Values estimated by a neural network (not first-principles results):

At the ML-HSE06 + SOC level, the junction between InAs and In0.25Al0.0625Ga0.6875Sb (substrate: In0.125Al0.875Sb(001)) shows an estimated band gap E_g of InAs of 0.170 eV.
At the ML-HSE06 + SOC level, the junction between In0.4375Al0.5625As and GaAs0.3125P0.6875 (substrate: InP(110)) shows an estimated band gap E_g of In0.4375Al0.5625As of 1.54 eV.
According to ML-HSE06 + SOC, Al0.0625Ga0.9375As/Al0.3125Ga0.6875As on AlAs0.1875P0.8125(001) has an estimated band gap E_g of Al0.0625Ga0.9375As of 1.51 eV.
According to ML-HSE06 + SOC, the junction between In0.5625Al0.4375As and In0.5Al0.5As0.6875P0.3125 (substrate: GaAs(110)) has an estimated band gap E_g of In0.5625Al0.4375As of 1.19 eV.
According to ML-HSE06 + SOC, the junction between Al0.0625Ga0.9375As0.5Sb0.5 and InAs0.625P0.375 (substrate: In0.9375Al0.0625P(110)) has an estimated band gap E_g of Al0.0625Ga0.9375As0.5Sb0.5 of 0.83 eV.
According to ML-HSE06 + SOC, the junction between Hg0.25Zn0.5625Cd0.1875Se0.4375Te0.5625 and Al0.6875Ga0.3125Sb (substrate: In0.875Al0.125As(001)) has an estimated band gap E_g of Hg0.25Zn0.5625Cd0.1875Se0.4375Te0.5625 of 1.00 eV.
At the ML-HSE06 + SOC level, the junction between Si0.4375Ge0.5Sn0.0625 and In0.0625Ga0.9375As0.0625Sb0.9375 (substrate: InP(001)) shows an estimated band gap E_g of Si0.4375Ge0.5Sn0.0625 of 0.397 eV.
According to ML-HSE06 + SOC, the junction between Zn0.4375Mg0.5625S0.5625Te0.4375 and In0.625Al0.375As (substrate: GaP(001)) has an estimated band gap E_g of Zn0.4375Mg0.5625S0.5625Te0.4375 of 1.74 eV.